SnAsSe3 (space group R-3), at 300 K | ML-r2SCAN+rVV10 | κ$_{lat}$ without phonon-isotope scattering 0.91 W/m·K